At the ML-r²SCAN level, HfTiHg2O6 [C2/c] shows a formation energy of -2.24 eV atom⁻¹.

According to ML-r²SCAN, Pt₃RhLa₄ [Pmm2] has a formation energy of -1.14 eV atom⁻¹.

At the ML-r2SCAN+rVV10 level, Na6Hf2ZrSn3Te12 [R-3] shows a formation energy of -0.88 eV atom⁻¹.

At the ML-r²SCAN level, Ir₃GdB₂ [P6/mmm] shows a formation energy of -0.72 eV atom⁻¹.

According to ML-r²SCAN, Mn₃Li₂N₃ [Cm] has a formation energy of -0.54 eV atom⁻¹.

According to ML-r²SCAN, Sn3Sb20Pd8Rh [I4/mmm] has a formation energy of -0.24 eV atom⁻¹.

At the ML-r²SCAN level, Ti₄B₂N₃ [P-3m1] shows a formation energy of -1.60 eV atom⁻¹.

At the ML-r²SCAN level, Ti2Ru3Sn2 [R3m] shows a formation energy of -0.54 eV atom⁻¹.

At the ML-optB88-vdW level, Ti2CrCoAs2 [P21/m] shows a formation energy of -0.72 eV atom⁻¹.

According to ML-r²SCAN, H₃Lu₄YAg₂O₁₀ [R-3m] has a formation energy of -2.61 eV atom⁻¹.

At the ML-r²SCAN level, La2NiZn3Ge4 [P-4m2] shows a formation energy of -0.56 eV atom⁻¹.

At the ML-r²SCAN level, CoScNi₆ [Cmcm] shows a formation energy of -0.18 eV atom⁻¹.

At the ML-r²SCAN level, RaCa2Fe3CoHg [P-6m2] shows a formation energy of 0.10 eV atom⁻¹.

According to ML-r2SCAN+rVV10, Cs3RbBi4O10 [P1] has a formation energy of -1.39 eV atom⁻¹.

At the ML-r²SCAN level, Ru₂Os₂HgCa₄O₁₃ [Pmma] shows a formation energy of -1.91 eV atom⁻¹.

According to ML-HSE06, NaMg2InTe4 [I-4] has a formation energy of -0.86 eV atom⁻¹.